# Neural-network predictions for real and hypothetical materials (not calculations)

[an ML model of the study of a defect (r2SCAN, against HSE06's band edges)] Cd2ZnS3 (space group Imm2), N_S (remark: further charges may be stable): defect's formation energy in mid-gap, under the growth that favours it = 2.7 eV
[ML-r2SCAN+rVV10 with HSE06 band edges] ML GaSe in contact with Td-WTe2 (remark: this method failed a lab check): electron barrier = 1.3 eV
[ML-r2SCAN+rVV10] NaInTeS (space group R3m): shear modulus = 18 GPa
[ML-r2SCAN meta-GGA] Ag3SnP3Pb2O12(021) slab (space group P21/c), from the bulk band edges: ionization potential = 6.2 eV